PdCoO2(0001) (R-3m) grown on CuGaS2(110) (I-42d) / ML-r2SCAN+rVV10 (remark: this method failed a lab check) / ideal work of separation (W_sep) 2.69 J/m²
AgGeTm (P-62m), (10-10) facet / ML-DFT-r2SCAN / E_vac − E_F 3.79 eV
1L-SnS supported on Zn(0001) / ML-r2SCAN+rVV10 / W_ad (unrelaxed) 0.54 J/m²
C4CrNbTiZr (P4/nmm) / ML-DFT-r2SCAN / predicted electronic band gap 0.00 eV
B2O3 (Cmc21), N on O's site / ML-r2SCAN with HSE06 band edges (remark: further charges may be stable) / acceptor ionization energy (0/1−) 3.16 eV
Hf6InN3 (P2_1/m) / ML-DFT-PBEsol / incompressibility 161 GPa
F15In3Li3Rb2Tl (P1) / ML-DFT-r2SCAN / incompressibility 40.4 GPa
GaP(100) (F-43m) deposited on SrZn2P2(10-11) (P-3m1) / ML-r2SCAN+rVV10 with HSE06 band edges / ΔE_v (GaP relative to SrZn2P2) -0.34 eV
BaCaMgPSb (Cmc2_1), temperature: 300 / ML-r2SCAN+rVV10 / r2SCAN-BTE orientationally averaged lattice thermal conductivity at 300 K in the isotopically pure limit 2.55 W/m-K
Pb(111)/anti-anatase-structured Mo2N(101) interface / ML-r2SCAN+rVV10 (remark: this method failed a lab check) / separation work 1.70 J/m²
PtTe2Y2 (Pnma) / ML-r2SCAN+rVV10 / plasma frequency 0.92 eV
MgO3Si (R3c) / ML-DFT-HSE06 / static ε_r 11.5